Estimates, from a fitted model

Columns: ML-estimated formation enthalpy [eV/atom]; ML-estimated atomic volume [Å^3]
Hf9U2As16 is -1.01, 19.53
Ge3NiO16TeTh3 is -2.58, 13.15
ThTi2Te6 is -0.96, 28.7
P21/m USO5 is -2.41, 14.85
Rb4YbPu2SCl13 is -2.30, 30.7
K2LiPuCl6 is -2.32, 27.4
Pu2Ru3O5 is -1.97, 12.56
Ia-3d Y2.98Th0.02Fe5O12 is -2.59, 11.86
Cd3Pu is -0.25, 23.3
P63/mmc Mg2U is 0.05, 24.4
NH4Co(UO4)2 is -1.98, 11.40
CdPuO3 is -2.61, 13.89
strontium plutonate (Pnma) is -3.45, 15.41
ThGe2O6 is -2.71, 13.15
Cmmm UTaO4 is -3.37, 13.04
Sn4U is -0.28, 25.6
Th4Pb is -0.27, 31.5
UMg is 0.07, 24.5
actinium oxyfluoride is -4.19, 17.50
Dy3PaO7 is -3.94, 14.13
YCoU3 is -0.10, 22.0